Machine-learning estimates, not calculations

Fe2B(001) (I4/mcm) on Li2CN2(100) (I4/mmm) was studied in ML-estimated r²SCAN+rVV10 (remark: this method failed a lab check: work of separation), where its work of separation equals 0.81 J/m².
Within ML-estimated r²SCAN+rVV10, ScPd3(110) (Pm-3m) on SrCu2O2(100) (I41/amd) (remark: this method failed a lab check: work of separation) is found to have a work of separation of 2.03 J/m².
Within ML-estimated r²SCAN+rVV10, Fm-3m TiC(100) on Im-3 IrAs3(100) (remark: this method failed a lab check: work of separation) is found to have a work of separation of 1.53 J/m².
Pd3Te2(010) (Cmcm) on W(111) (Im-3m) was studied in ML-estimated r²SCAN+rVV10, where its work of separation equals 3.7 J/m².
Zr5Ge3(10-10) (P63/mcm) on Mo2N(100) (I41/amd) was studied in ML-estimated r²SCAN+rVV10, where its work of separation equals 3.68 J/m².
ZrPtGe(001) (Pnma) on NiSb(0001) (P63/mmc) was studied in ML-estimated r²SCAN+rVV10, where its work of separation equals 4.08 J/m².
Within ML-estimated r²SCAN+rVV10, Im-3m Na(100) on Fm-3m LiF(100) (remark: this method failed a lab check: work of separation) is found to have a work of separation of 0.24 J/m².
Within ML-estimated r²SCAN+rVV10, YPt3(110) (Pm-3m) on SrHg(110) (Pm-3m) is found to have a work of separation of 3.5 J/m².
Within ML-estimated r²SCAN+rVV10, TlCl(100) (Pm-3m) on Cu2ZnSnS4(001) (I-4) is found to have a work of separation of 0.47 J/m².
Within ML-estimated r²SCAN+rVV10, the Pt(001)/Ta-terminated TaB2(0001) (aluminium diboride structure) interface (remark: this method has passed no lab check, and failed one on pairs that react) is found to have a work of separation of 6.79 J/m².
the TiAl(101)/Al2SiO5(101) (andalusite structure) interface was studied in ML-estimated r²SCAN+rVV10 (remark: this method failed a lab check: a work of adhesion's change between two substrates), where its work of separation equals 1.22 J/m².
V2C(010) (Pbcn) on TiRe(111) (Pm-3m) was studied in ML-estimated r²SCAN+rVV10, where its work of separation equals 5.86 J/m².